Machine-learning estimates for possibly hypothetical materials (not calculations)

orthorhombic Cs2S(100) covered by cubic Nb3Au(100) / ML-r²SCAN+rVV10 with HSE06 band edges (remark: this method failed a lab check) / φBn 1.19 eV
CsNa2TlBr4 (P2/m) / ML-r²SCAN+rVV10 / effective hole mass 1.69 m0
Th2ZrTa6O21 (thorium zirconium tantalum oxide) (Cmcm), (023)-oriented surface / ML-r2SCAN meta-GGA / IP 6.98 eV
junction between Al0.75In0.25N and Al0.875In0.125N, coherently strained to (0001)-oriented AlN / ML-HSE06 + spin-orbit coupling (remark: this method failed a lab check) / conduction band offset Ec(In0.125Al0.875N) − Ec(In0.25Al0.75N) 0.63 eV
Ca2FeScO5 (calcium iron scandium oxide) (Ima2), 300 K / ML-r²SCAN+U / isotope-pure lattice thermal conductivity (LTC) 2.81 W m-1 K-1
junction between Zn0.75Cd0.25O and Ga0.9375Al0.0625N, coherently strained to (10−10)-oriented Al0.6875Ga0.3125N / ML-HSE06 + spin-orbit coupling (remark: this method failed a lab check) / valence band offset Ev(Cd0.25Zn0.75O) − Ev(Al0.0625Ga0.9375N) 0.27 eV
Y2CrO6 (P212121), neutral Cr vacancy, Cr-rich / ML-r2SCAN meta-GGA / energy of formation 10.61 eV
Ni2HfO4 (nickel hafnium oxide) (Cmcm), O-site vacancy (V(O)) / ML-HSE06 hybrid DFT (remark: further charges may be stable) / (0/-1) level relative to the valence band maximum 3.67 eV